ML-r2SCAN with HSE06's shift predicts that amorphous Ba–Al–W–O (23.2 at.% Ba, 9.2 at.% Al, 7.6 at.% W and 59.9 at.% O) (remark: a learned potential made the glass; this method failed a lab check) has a predicted Tauc gap of 4.60 eV.

ML-r2SCAN with HSE06's shift gives amorphous Hf89Zr11 oxynitride with 50% N (remark: a learned potential made the glass; this method failed a lab check) a predicted Tauc gap of 3.15 eV.